## BiHfO4SSb [P2_1/c, #14]
ML-r2SCAN+U results
shear modulus G: 50 GPa

## monoclinic TaON(100)/rhombohedral Sr2NI(10-14) heterojunction
ML-r2SCAN+rVV10 with HSE06 band edges results
valence band offset of the film with respect to the substrate: -2.06 eV

## P63/mmc AuSn(10-10) on Pna21 BiInO3(100)
ML-r2SCAN+rVV10 with HSE06 band edges results
remark: this method failed a lab check
electron injection barrier: 1.36 eV

## Ca3CdSe4 [I4/mmm, #139]
ML-r2SCAN and r2SCAN+rVV10 results
εs: 16.1

## Si1−xGex (x = 0.1875)/Al0.0625Ga0.9375As0.875Sb0.125 heterojunction (substrate: Ge(110))
ML-HSE06 with spin–orbit coupling results
remark: this method failed a lab check
valence band offset of the first layer with respect to the second layer: -0.12 eV

## AuCu on GaAs(001)
ML-r2SCAN results
interface energy per unit area: 0.80 J/m^2

## CuF6Ir [P-1, #2]
ML-r2SCAN results
effective mass of holes: 5.2 m_0

## WIr3–Ga2AsP(110) interface
ML-r2SCAN results
interface energy per unit area: 1.24 J/m^2

## Cs2F6RbRu [I4mm, #107]
ML-HSE06 results
predicted energy band gap: 2.84 eV

## KZn(HCO2)3 [P1, #1]
ML-r2SCAN+U and HSE06 results
εs: 4.90

## Fe4MgO [C2/c, #15], Mg–Fe exchange defect, charge: 0
ML-r2SCAN results
antisite pair formation energy (nearby sites): 0.78 eV

## Ba3O7Sr4 [Immm, #71], O-site N (N_O)
ML-r2SCAN with HSE06 band edges results
remark: further charges may be stable
donor level (0/+1) above Ev: 0.99 eV

## Sc3AlSe2 [Immm]
ML-r2SCAN+rVV10 results
shear modulus G: 48.8 GPa

## F2H3K5 [C2/m, #12]
ML-r2SCAN results
effective mass of holes: 6.2 m_0

## Rb6SSe9Te2V2W2 [C2, #5]
ML-r2SCAN+rVV10 results
average electron effective mass: 4.6 m_0

## cubic HfRu(100) grown on tetragonal MgF2(100)
ML-r2SCAN+rVV10 results
remark: this method failed a lab check
work of separation: 0.99 J/m^2

## Ba3InPd [Pmma, #51]
ML-r2SCAN results
plasma frequency: 2.18 eV

## Hf(0001) on Mg-ended KMgF3(001) (cubic perovskite structure)
ML-r2SCAN+rVV10 with HSE06 band edges results
electron injection barrier: 3.30 eV

## crystalline Ga on a-HfSiO4, with 2 O/nm² at the interface
ML-r2SCAN results
remark: a learned potential made the glass
unrelaxed work of separation: 1.01 J/m^2

## a-Sr16.4Si15.2Y9.4O55.5N3.5
an ML model of a learned potential results
density (d): 4.02 g/cc

## Al2MnSi [P4_2/mnm, #136], Si-site S (S_Si)
ML-DD-RSH-CAM results
remark: further charges may be stable
donor level (0/+1) above Ev: 0.73 eV

## NbFeB metallic glass (atomic ratio Nb:Fe:B = 55:16:29)
ML-r2SCAN results
remark: a learned potential made the glass; the modulus is about 15% above a fully relaxed glass's
modulus of elasticity in tension: 181 GPa

## Se4SnTl2Zr [P2/c, #13]
ML-r2SCAN results
electronic dielectric permittivity εel (r2SCAN meta-GGA): 12.6

## cubic Xe(110) grown on cubic TiN(100)
ML-r2SCAN+rVV10 results
remark: this method failed a lab check
work of separation: 0.23 J/m^2

## Ca3MgCu8Sb8 [Pm-3m]
ML-r2SCAN+rVV10 results
predicted energy band gap: 0.00 eV

## amorphous Pb52P41Ni7
ML-r2SCAN results
remark: a learned potential made the glass; the modulus is about 15% above a fully relaxed glass's
modulus of elasticity in tension: 32.1 GPa

## C3LaNbTa [P-4, #81]
ML-r2SCAN results
predicted energy band gap: 0.00 eV

## NiAl(110) on top of ZnGa2O4(001) (spinel type)
ML-r2SCAN+rVV10 with HSE06 band edges results
electron injection barrier: 0.59 eV

## CoO4PdRb [P2/m, #10]
ML-r2SCAN+U results
effective mass of holes: 3.6 m_0

## orthorhombic Nb2C(201)/orthorhombic AlInN2(010) [wurtzite (10-10)]
ML-r2SCAN+rVV10 with HSE06 band edges results
remark: this method failed a lab check
electron injection barrier: 0.39 eV

## barium peroxide [C2/c, #15], missing Ba atom (v_Ba)
ML-r2SCAN with HSE06 band edges results
remark: further charges may be stable
acceptor ionization energy (-1/0): 0.93 eV

## B3FeO6 [P6_3/mmc, #194], neutral missing Fe atom (v_Fe), Fe-rich limit
ML-r2SCAN results
defect formation enthalpy ΔHf: 8.81 eV